Machine-learning estimates, not calculations

crystal & space group & case & functional & remark & result \\
\hline
hafnium oxide & P2$_1$/c & chromium hopping between interstitial positions, monoclinic, 2+ charge state & ML-estimated HSE & - & migration barrier 2.92 eV \\
4H-silicon carbide & P6$_3$mc & nearest-neighbor $\mathrm{V_{C}}$–$\mathrm{P_{Si}}$ pair & ML-predicted HSE & shallow levels aren't counted & charge-state transition level (+3/+2) referenced to the VBM 0.67 eV \\